All values below are estimates from a machine-learned model of what the named method would give, not calculations or measurements. Some random noise has been added.

With exchange and correlation described by ML-r2SCAN+rVV10, the relaxed interfacial work of separation for Be(0001) in contact with rutile-type MgF2(101) across an interface containing 4.9 atoms of H per square nanometre (remark: this method failed a lab check: a work of adhesion's change between two substrates) is 0.4 J/m².
The relaxed separation energy per unit area for RuSi(110) (caesium chloride structure) coated with Pb(001), with an amount of H equivalent to 0.33 ML at the boundary (remark: not checked against measurements), according to ML-r2SCAN, is about 0.9 J/m2.
The ML-r2SCAN+rVV10 functional places the work of adhesion (energy per area to part the interface into relaxed surfaces, leaving the impurity where the energy is lower) for bixbyite-type Sc2O3(110) covered first with H at a dose of 7.3e14 cm^-2 and then with Ca(111) (remark: this method failed a lab check: a work of adhesion's change between two substrates) at about 1.4 J/m².
ML-r2SCAN | Al3Sc(111) on rhombohedral trifluoride-type AlF3(01-12) with an amount of S equivalent to 0.45 ML trapped beneath the film (remark: not checked against measurements) | relaxed separation work (lower of the values for leaving the impurity on the film or on the substrate) | about 0.2 J/m2
The ML-r2SCAN+rVV10 value of the work of adhesion (energy per area to part the interface into relaxed surfaces, leaving the impurity where the energy is lower) for the Ag(111)/rutile-type TiO2(110) interface with 3.5 Cl atoms per square nanometre (remark: this method failed a lab check: a work of adhesion's change between two substrates) is 0.60 J/m2.
